{"formula": "Te0.54Si0.24As0.12Ge0.1 glass", "xc": "ML-r²SCAN+rVV10", "remark": "a learned potential made the glass", "formation energy relative to the pure elements [eV atom⁻¹]": 0.05}
{"formula": "amorphous Ta48Pb44S8 oxide", "xc": "ML-r²SCAN+rVV10", "remark": "a learned potential made the glass", "formation energy relative to the pure elements [eV atom⁻¹]": -2.42}
{"formula": "La0.47Hf0.33Sc0.2O1.67 glass", "xc": "ML-r²SCAN+rVV10", "remark": "a learned potential made the glass", "formation energy relative to the pure elements [eV atom⁻¹]": -3.77}
{"formula": "amorphous Fe46B44Ge10", "xc": "ML-r2SCAN", "remark": "a learned potential made the glass", "formation energy relative to the pure elements [eV atom⁻¹]": 0.07}
{"formula": "Ni0.65Hf0.14Co0.11Y0.1 glass", "xc": "ML-r2SCAN", "remark": "a learned potential made the glass", "formation energy relative to the pure elements [eV atom⁻¹]": -0.21}
{"formula": "Ni0.42W0.4B0.18 glass", "xc": "ML-r2SCAN", "remark": "a learned potential made the glass", "formation energy relative to the pure elements [eV atom⁻¹]": 0.09}
{"formula": "amorphous Hf69Co19B12", "xc": "ML-r2SCAN", "remark": "a learned potential made the glass", "formation energy relative to the pure elements [eV atom⁻¹]": -0.14}
{"formula": "Ti0.66Bi0.34O1.83 glass", "xc": "ML-r²SCAN+rVV10", "remark": "a learned potential made the glass", "formation energy relative to the pure elements [eV atom⁻¹]": -2.73}
{"formula": "Ge0.54Se0.38In0.08 glass", "xc": "ML-r²SCAN+rVV10", "remark": "a learned potential made the glass", "formation energy relative to the pure elements [eV atom⁻¹]": -0.10}
{"formula": "Mg0.36Zr0.22Ge0.21Ga0.21O1.54 glass", "xc": "ML-r²SCAN+rVV10", "remark": "a learned potential made the glass", "formation energy relative to the pure elements [eV atom⁻¹]": -2.65}
{"formula": "Fe0.74Mo0.14B0.12 glass", "xc": "ML-r2SCAN", "remark": "a learned potential made the glass", "formation energy relative to the pure elements [eV atom⁻¹]": 0.16}
{"formula": "Zr0.92Y0.07Si0.01Ox glass", "xc": "ML-r²SCAN+rVV10", "remark": "a learned potential made the glass", "formation energy relative to the pure elements [eV atom⁻¹]": -3.68}
{"formula": "Si0.78Nb0.14Sn0.08Ox glass", "xc": "ML-r²SCAN+rVV10", "remark": "a learned potential made the glass", "formation energy relative to the pure elements [eV atom⁻¹]": -2.84}
{"formula": "amorphous Nb40Zn27P27La6 oxide", "xc": "ML-r²SCAN+rVV10", "remark": "a learned potential made the glass", "formation energy relative to the pure elements [eV atom⁻¹]": -2.60}
{"formula": "amorphous 43.3In2O3·14.2Al2O3·26.8ZrO2·15.7ZnO", "xc": "ML-r²SCAN+rVV10", "remark": "a learned potential made the glass", "formation energy relative to the pure elements [eV atom⁻¹]": -2.37}
{"formula": "La0.54Mg0.27Al0.19O1.36 glass", "xc": "ML-r²SCAN+rVV10", "remark": "a learned potential made the glass", "formation energy relative to the pure elements [eV atom⁻¹]": -3.41}
{"formula": "Sb0.66Ga0.34 glass", "xc": "ML-r²SCAN+rVV10", "remark": "a learned potential made the glass", "formation energy relative to the pure elements [eV atom⁻¹]": 0.02}
{"formula": "Ti0.43Zr0.37Ta0.2O2.1 glass", "xc": "ML-r²SCAN+rVV10", "remark": "a learned potential made the glass", "formation energy relative to the pure elements [eV atom⁻¹]": -3.37}
{"formula": "Si0.37Ti0.31La0.22Ta0.1O1.94 glass", "xc": "ML-r²SCAN+rVV10", "remark": "a learned potential made the glass", "formation energy relative to the pure elements [eV atom⁻¹]": -3.27}
{"formula": "Zr0.69H0.31 glass (ρ = 2.166 g/cm³)", "xc": "ML-r²SCAN+rVV10", "remark": "a learned potential made the glass", "formation energy relative to the pure elements [eV atom⁻¹]": -0.22}
{"formula": "Ti0.74Zn0.13Nb0.13O1.94 glass", "xc": "ML-r²SCAN+rVV10", "remark": "a learned potential made the glass", "formation energy relative to the pure elements [eV atom⁻¹]": -3.08}
{"formula": "amorphous Mo60Ni31Nb9", "xc": "ML-r2SCAN", "remark": "a learned potential made the glass", "formation energy relative to the pure elements [eV atom⁻¹]": 0.19}
{"formula": "aluminum lanthanum boron oxynitride glass (Al0.56La0.24B0.2O0.719N0.521)", "xc": "ML-r²SCAN+rVV10", "remark": "a learned potential made the glass", "formation energy relative to the pure elements [eV atom⁻¹]": -2.42}
{"formula": "Te0.59Se0.34Ge0.07 glass", "xc": "ML-r²SCAN+rVV10", "remark": "a learned potential made the glass", "formation energy relative to the pure elements [eV atom⁻¹]": 0.06}
{"formula": "Si0.36N0.25Co0.21H0.18 glass (ρ = 2.865 g/cm³)", "xc": "ML-r²SCAN+rVV10", "remark": "a learned potential made the glass", "formation energy relative to the pure elements [eV atom⁻¹]": -0.38}
{"formula": "amorphous Zr58Al42 oxide", "xc": "ML-r²SCAN+rVV10", "remark": "a learned potential made the glass", "formation energy relative to the pure elements [eV atom⁻¹]": -3.49}
{"formula": "amorphous Si69Ta19Lu12 oxide", "xc": "ML-r²SCAN+rVV10", "remark": "a learned potential made the glass", "formation energy relative to the pure elements [eV atom⁻¹]": -3.04}
{"formula": "Cu0.78Y0.22 glass", "xc": "ML-r2SCAN", "remark": "a learned potential made the glass", "formation energy relative to the pure elements [eV atom⁻¹]": -0.12}
{"formula": "amorphous Si55Ge30Na15 oxide", "xc": "ML-r²SCAN+rVV10", "remark": "a learned potential made the glass", "formation energy relative to the pure elements [eV atom⁻¹]": -2.51}
{"formula": "Mg0.47Ti0.46Bi0.07O1.5 glass", "xc": "ML-r²SCAN+rVV10", "remark": "a learned potential made the glass", "formation energy relative to the pure elements [eV atom⁻¹]": -3.05}
{"formula": "Ta0.68B0.32 glass (ρ = 1.956 g/cm³)", "xc": "ML-r²SCAN+rVV10", "remark": "a learned potential made the glass", "formation energy relative to the pure elements [eV atom⁻¹]": -0.17}
{"formula": "amorphous W55Ni28P17", "xc": "ML-r2SCAN", "remark": "a learned potential made the glass", "formation energy relative to the pure elements [eV atom⁻¹]": 0.06}